Rough figures, taken from calculations and perturbed at random.

The approximate HSE06 data give the binding energy of the complex (energy released on pairing) for neutral pair from neutral constituents for O on S's site next to Ti on Mo's site in 2H-MoS2 (P63/mmc) as about -0.30 eV.
Our approximate HSE06 with spin–orbit coupling estimate of the valence band step from GaP$_{0.9375}$Sb$_{0.0625}$ to Al$_{0.625}$Ga$_{0.375}$P for a Ga$_{0.375}$Al$_{0.625}$P/GaSb$_{0.0625}$P$_{0.9375}$ heterostructure, coherently strained to (110)-oriented Al$_{0.625}$Ga$_{0.375}$P is about -0.70 eV.
For boron replacing silicon adjacent to nitrogen replacing oxygen (B$_\text{Si}$–N$_\text{O}$) in hafnon (hafnium orthosilicate) (remark: B_Si–N_O(+1) has rearranged away from the named sites), the charge-state transition level (3+/1+) referenced to the VBM expected from approximate HSE06 is 1.37 eV.
Result for interstitial molybdenum (Mo$_\text{i}$) diffusion in hexagonal lanthanum(III) oxide (charge state +6), approximate r²SCAN level, E$_m$ (3D, upper bound): 2.54 eV.
In approximate HSE06 with spin–orbit coupling, the conduction band step from GaP$_{0.875}$Sb$_{0.125}$ to GaAs$_{0.875}$P$_{0.125}$ associated with a GaSb$_{0.125}$P$_{0.875}$/GaP$_{0.125}$As$_{0.875}$ heterostructure, coherently strained to (001)-oriented GaAs is about -0.26 eV.
Using approximate r²SCAN, we find that the segregation energy relative to bulk germanium for Cl in an interfacial interstitial site of the Ge-on-Si(001) heterostructure (impurity sheet density 0.84×10¹⁴ cm⁻²) (remark: another sort of site lies lower) is -0.26 eV.
In this work, the vacancy formation energy for V$_\text{Ni}$-mediated Ge$_\text{Ni}$ diffusion in nickel at the approximate r²SCAN level is about 1.57 eV.
